Estimates, from a fitted model

For each compound: ML-estimated fundamental band gap [electronvolts]; ML-estimated thermal conductivity [W/(m K)]; ML-estimated Debye temperature θ_D [kelvins]; ML-estimated melting point [K]
BaMg2As2: 1.55, 4.95, 318, 1770
Ho3LiO8Sb2: 3.58, 1.51, 320, 1555
Hg3PS4Br (space group P63mc): 2.59, 0.486, 158, 796
Cu7IOSe5: 0.97, 0.74, 200, 992
As2B3KS10: 2.75, 1.65, 233, 701
Ag0.892In5.503Se7.555O0.05: 1.21, 1.36, 174, 1166
Gd0.9Lu0.1ScO3: 5.82, 2.51, 513, 2440
Cd0.7Zn0.3Te: 1.70, 2.57, 176, 1291